Surrogate-model predictions

bixbyite In2O3 (Ia-3), S_O-H_i pair
functional: ML-predicted HSE06
remark: shallow levels aren't counted
transition level above valence band (+7/+5): 0.38 eV

zincite (ZnO), nearest-neighbour configuration of Sc occupying one Zn site and one F atom in place of a host O atom
functional: surrogate HSE06
neutral-state association energy: -0.66 eV

zinc-blende GaAs, bromine substituting for arsenic next to fluorine replacing an arsenic atom
functional: ML-HSE06
binding energy of the pair in charge state +4: -0.7 eV

silicon, complex of an empty Si lattice site and one Mn atom in an interstitial position at nearest-neighbour separation
functional: estimated HSE06
pair binding energy at total charge 0: 2.86 eV

hafnon, HfSiO4, nearest-neighbor pair of a Be atom occupying a Si site and B substituting for Si
functional: ML-HSE06
pair binding energy (B_Si(-1) + Be_Si(0) → B_Si–Be_Si(-1)): 0.94 eV

rutile TiO2, Co in interstitial configuration with charge 0
functional: ML-r2SCAN
migration enthalpy: 0.39 eV

germanium, C_i-F_i pair
functional: ML-HSE06
binding energy, neutral complex from neutral partners: 1.43 eV

4H-SiC (P63mc), single Cl atom replacing Si paired with an interstitial Li atom at nearest-neighbour distance
functional: ML-predicted HSE06
remark: shallow levels aren't counted
ε(+4/+3) − E_V: 0.22 eV

hexagonal GaN, Be_Ga substitution next to a H interstitial
functional: estimated HSE06
charge-neutral pair binding energy: 4.43 eV

α-quartz SiO2, Ba on Si's site next to S on O's site
functional: surrogate HSE06
remark: shallow levels aren't counted
transition level above valence band (-1/-2): 4.66 eV

monoclinic ZrO2, first-neighbour pair formed by Ba at a site normally held by Zr and Ge on the Zr sublattice
functional: estimated HSE06
neutral binding energy: 1.46 eV

zinc-blende ZnSe (F-43m), Nb on Zn's site next to interstitial F
functional: ML-HSE06
binding energy (attraction positive) for Nb_Zn(0) + F_i(-1) → Nb_Zn–F_i(-1): 0.27 eV

tetragonal SrTiO3 (I4/mcm), nearest-neighbor pair of a Sr vacancy and As on the O site
functional: ML-HSE06
binding energy associated with As_O(+5) + v_Sr(-2) → As_O–v_Sr(+3): 2.06 eV

alpha-Al2O3, Cu on Al's site next to interstitial F
functional: estimated HSE06
pair binding energy at total charge -1: 0.87 eV

rutile SnO2, interstitial Ge atoms in the 0 charge state
functional: ML-HSE06
migration barrier: 0.8 eV

BeO, interstitial Ga in the +1 charge state, wurtzite
functional: estimated r2SCAN
migration barrier: 0.84 eV

rock-salt ZrN, N-site Cl with an adjacent N vacancy
functional: ML-estimated r2SCAN
hopping barrier for long-range diffusion: 3.72 eV

2H-MoS2 (P63/mmc), W on Mo's site next to interstitial Ni
functional: ML-estimated HSE06
pair binding energy at total charge +1: -0.06 eV

monoclinic HfO2, substitutional arsenic on the hafnium sublattice next to interstitial hydrogen
functional: surrogate HSE06
binding energy of the neutral pair: 3.28 eV

InGaZnO4 (P2/m), empty Ga lattice site and Zn at an interstitial site on neighbouring sites, an ordered alloy
functional: surrogate HSE06
energy released by the reaction v_Ga(0) + Zn_i(+3) → v_Ga–Zn_i(+3): 2.15 eV

HfZrO4 (Pc), vacancy on the O site beside B replacing a Hf atom, an ordered alloy
functional: ML-estimated HSE06
remark: shallow levels aren't counted
ε(+2/+1) above the valence band maximum: 0.81 eV

2H-WSe2, 1NN complex of Ni substituting for W with one O atom in an interstitial position
functional: surrogate HSE06
remark: shallow levels aren't counted
transition level below conduction band (-1/-2): 0.32 eV

rhombohedral LaAlO3 (R-3c), Fe substituting for La and substitutional Be on the Al site on neighbouring sites
functional: ML-estimated HSE06
remark: shallow levels aren't counted
ε(+1/0) − E_V: 0.64 eV

ZnS, interstitial Mo with charge +3, zinc-blende
functional: surrogate r2SCAN
migration enthalpy: 1.36 eV